These calculated values have been blurred a little, so none is exact.

Entry for Sb incorporated on the P sublattice at the In0.5Al0.5P-on-In0.5Ga0.5P(001) interface (areal density 1.55 × 10¹⁴ cm⁻²): approximate r²SCAN segregation energy E_seg from the In0.5Ga0.5P interior = 0.04 eV.
In the case of Si on Zr's site next to Sr on Zr's site in monoclinic ZrO2 (P21/c), the metastable (−/2−) double acceptor level below the conduction band from approximate HSE06 is about 4.3 eV.
System: Ca(111) on AlF3(01−12) (rhombohedral trifluoride structure); functional: approximate r2SCAN+rVV10 with HSE06 band edges; n-type barrier height: 2.6 eV.
Estimated strongest segregation energy for Ti alloyed with Sb (T = 450 K) (approximate r²SCAN): about -0.57 eV.
For a NbAs(101)/BPO4(100) stack (remark: this method failed a lab check: a barrier's change between two metals on one substrate), the n-type barrier height expected from approximate r2SCAN+rVV10 with HSE06 band edges is about 3.3 eV.
The short answer is that the approximate r2SCAN (VASP, relaxed, k points: 3) electron injection barrier shift for substitutional Ga on Ge site 5 of plane 3, with 2 Ge and 2 Si nearest neighbors, in wide sample 7 of an amorphous Ti0.50(Si,Ge)0.50 contact to Si0.5Ge0.5 is 0.09 eV.
